Estimates, from a fitted model

Columns: ML-estimated work function [eV]; ML-estimated formation enthalpy [eV/at.]; ML-estimated bulk modulus B [GPa]; ML-estimated shear modulus [GPa]
MnGe₂S₄ 4.94 -0.61 36 20.6
Hg0.27Mn0.73S 5.06 -0.79 54 18.0
Sc₀.₀₆V₀.₉₄Te₂ 4.88 -0.44 36 15.9
NbPtSe3 5.26 -0.68 52 25.8
Sb₂Se₂O 5.07 -0.62 35 18.2
Lu₀.₈₅La₀.₁₅ 3.18 -0.09 44 25.1
YSi₀.₀₆B₅.₆₄ 5.09 -0.45 170 81
NiBaSeI 3.72 -1.31 34 15.0